Estimated by a model fitted to DFT

At the ML-r²SCAN+rVV10 level, a Hf5Te4(100) [I4/m]/Ni3C(10-14) [R-3c] stack shows an interface separation energy of 2.69 J m⁻².
According to ML-r²SCAN+rVV10, an InN(10-10) [P6_3mc]/CsPbCl3(100) [Pm-3m] stack has an interface separation energy of 1.12 J m⁻².
At the ML-r²SCAN+rVV10 level, Os(0001) on C(0001) (graphite structure) (remark: this method failed its lab check) shows a work of interfacial separation per unit area of 0.59 J m⁻².
At the ML-r²SCAN+rVV10 level, an YSb(100) [Fm-3m]/ZrGe2(010) [Cmcm] stack shows an interface separation energy of 1.55 J m⁻².
At the ML-r²SCAN+rVV10 level, a Ni3N(0001) [P6_322]/AlAs(111)A [F-43m] stack (remark: this method failed a lab check: work of separation) shows an interface separation energy of 2.6 J m⁻².
At the ML-r²SCAN+rVV10 level, a Ba3Nb2O8(0001) [R-3m]/LaP(100) [Fm-3m] stack shows an interface separation energy of 0.42 J m⁻².
At the ML-r²SCAN+rVV10 level, Im-3m Li(100) on P-6m2 TaN(11-20) shows an interface separation energy of 2.38 J m⁻².
At the ML-r²SCAN+rVV10 level, a PtGe2(110) [Pnnm]/Cu2CdGeSe4(001) [I-42m] stack (remark: this method failed a lab check: work of separation) shows an interface separation energy of 0.65 J m⁻².
According to ML-r²SCAN+rVV10, R-3m KLaO2(0001) on Pnma SrIn2O4(100) has an interface separation energy of 1.16 J m⁻².
At the ML-r²SCAN+rVV10 level, P63/mmc Hf(0001) on Im-3m Cs(110) shows an interface separation energy of 0.84 J m⁻².
According to ML-r²SCAN+rVV10, Zr(0001) bonded to OsO2(110) (remark: this method has passed no lab check, and failed one on pairs that react) has a work of interfacial separation per unit area of 5.51 J m⁻².
At the ML-r²SCAN+rVV10 level, Sn(100) bonded to TiSi-terminated Ti5Si3(0001) (remark: this method has passed no lab check, and failed one on pairs that react) shows a work of interfacial separation per unit area of 1.79 J m⁻².
According to ML-r²SCAN+rVV10, P21/c MoO2(10-1) on Fd-3m YPt2(111) has an interface separation energy of 3.28 J m⁻².
According to ML-r²SCAN+rVV10, La(111) bonded to NiSi(111) (remark: this method has passed no lab check, and failed one on pairs that react) has a work of interfacial separation per unit area of 3.02 J m⁻².
At the ML-r²SCAN+rVV10 level, a Na2S5(001) [Pnma]/NaLuS2(10-14) [R-3m] stack shows an interface separation energy of 0.38 J m⁻².
According to ML-r²SCAN+rVV10, an Au(100) [Fm-3m]/SrSnO3(101) [Pnma] stack (remark: this method failed a lab check: work of separation) has an interface separation energy of 1.17 J m⁻².